About these data: all values are estimated by a machine-learned model of the named method and are neither calculated nor measured. Some random noise has been added.

According to ML-DFT (r2SCAN), the interfacial dopant segregation energy for the a-Hf2La2O7/silicon(001) interface with the Be_Si substitutional defect (remark: an idealized interface; a learned potential made the glass) equals -0.9 eV.
Using ML-hybrid DFT (HSE06), we find that the pair binding energy (positive = bound) for neutral pair from neutral constituents for a substitutional Cl dopant next to a substitutional Zn dopant in α-Ge is about 1.3 eV.
Method: ML-DFT (r2SCAN); property: energy of segregation (dopant at the optimal interface site minus dopant in the semiconductor); structure: Bi at a site normally held by Si placed at the tungsten carbide-on-silicon(001) interface (remark: an idealized interface); value: about -0.88 eV.
Next is the tin(100)/zirconium silicate (101) (zircon structure) junction incorporating F impurities at 1.1e15 cm⁻² (remark: not checked against measurements), where ML-DFT (r2SCAN) puts the interfacial work of separation (both surfaces relaxed, impurity retained by the one that binds it more strongly) at 1.7 J/m2.
For a single N atom replacing Ge at the buried interface of cadmium (hcp)-covered germanium(001) (remark: an idealized interface), the dopant segregation energy (best interface site relative to the semiconductor interior, negative if the interface is preferred) expected from ML-DFT (r2SCAN) is -1.3 eV.
For a chlorine–arsenic defect pair (Cl(i)–As(O)) in anatase titanium(IV) oxide, the ML-hybrid DFT (HSE06) binding energy of the complex (energy released on pairing) for neutral pair from neutral constituents is 2.2 eV.
Question: For Zr-terminated zirconium diboride (0001) (aluminium diboride structure) coated with copper(111), with B at a coverage of 0.17 ML at the boundary (remark: not checked against measurements), what is the relaxed separation work in ML-DFT (r2SCAN)? Answer: 3.88 J/m2.
Applied to a defect pair of an Y atom occupying a Zn lattice site and an As atom occupying a Zn lattice site in cubic zinc sulphide, ML-hybrid DFT (HSE06) gives the binding energy of the complex for neutral defects (positive = bound) as 0.6 eV.
Modelling the indium(101)/zirconium carbide (001) (rock salt structure) interface with Cl impurities at 1.2e15 cm⁻² (remark: this method has passed no lab check, and failed one on pairs that react) with ML-r2SCAN+rVV10, one finds that the relaxed work of separation (cost per unit area of detaching the film, with the impurity on the more favourable face) is 0.86 J/m2.
The short answer is that the ML-hybrid DFT (HSE06) binding energy Eb (positive if bound) for neutral pair from neutral constituents for the (S_Si–Sn_Si) defect complex in Si-I is 0.7 eV.
The work of separation for the interface between copper(111) and molybdenum diboride (10-14) (rhombohedral molybdenum diboride structure) containing Ti at an areal density of 7.1 nm^-2 (remark: this method has passed no lab check, and failed one on pairs that react), according to ML-r2SCAN+rVV10, is about 3.2 J/m2.
Here the binding energy Eb (neutral defects, > 0 is attractive) for the sodium-vacancy pair (Na_{Zr}–Va_{O}) in ordered Hf0.5Zr0.5O2 (Pc, ordered alloy structure) is given by ML-hybrid DFT (HSE06) as about 7.3 eV.
Q: What is the ML-hybrid DFT (HSE06) pair binding energy (positive if bound) for neutral pair from neutral constituents for a complex of Si-site Cr and Ge-site La in zinc-blende SiGe (an ordered alloy)? A: 2.3 eV.
We consider F on S's site next to interstitial C in zinc-blende ZnS (F-43m), for which the ML-hybrid DFT (HSE06) complex binding energy for neutral pair from neutral constituents (> 0 is attractive) is 3.2 eV.
Going by ML-DFT (r2SCAN), the work of separation (relaxed, with the impurity staying on whichever surface gives the lower energy) for the hafnium(0001)/Mo-terminated trimolybdenum silicide (110) (A15 structure) junction incorporating 1/4 ML of O (remark: not checked against measurements) should be 3.2 J/m2.
Modelling the complex formed by substitutional Hf on the Ge site and an interstitial vanadium atom in zinc-blende SiGe (F-43m, No. 216, ordered alloy phase) with ML-hybrid DFT (HSE06), one finds that the binding energy for neutral pair from neutral constituents (positive = bound) is 1.05 eV.
Property: binding energy (positive if they attract) (between neutral defects); system: the Sb_N–S_i complex in β-Si3N4; ML-hybrid DFT (HSE06) value: 2.45 eV.
